Neural-network predictions for real and hypothetical materials (not first-principles results)

According to ML-r²SCAN, PbPr2Si2Se8 [Cc] has a formation energy of -1.22 eV/atom.
According to ML-r2SCAN+U, Co3Ni2O10Te3Zn2 [Cm] has a formation energy of -1.14 eV/atom.
At the ML-r2SCAN+rVV10 level, C22H12N6NiS4 [P-1] shows a formation energy of 0.10 eV/atom.
At the ML-r²SCAN level, Ag3O [R-3] shows a formation energy of -0.11 eV/atom.
According to ML-r2SCAN+rVV10, BaCuCl4 [Cmc21] has a formation energy of -1.87 eV/atom.
At the ML-r²SCAN level, Os4InGe3 [R3] shows a formation energy of 0.18 eV/atom.
At the ML-OFR2 level, CuPd6PtTe8 [P-4] shows a formation energy of -0.30 eV/atom.
According to ML-r2SCANh, AsNb7O28Pb8 [Cm] has a formation energy of -2.19 eV/atom.
According to ML-r2SCAN+rVV10, Ba6In3S10Sn3Zn5 [Cmc2_1] has a formation energy of -1.34 eV/atom.
According to ML-r²SCAN, Cu4MnSe4 [P-43m] has a formation energy of -0.34 eV/atom.
At the ML-r2SCAN+rVV10 level, AgPrS3Sn [P2_1/m] shows a formation energy of -1.17 eV/atom.
According to ML-r2SCAN+rVV10, C14H16N6O4 [I-4] has a formation energy of -0.19 eV/atom.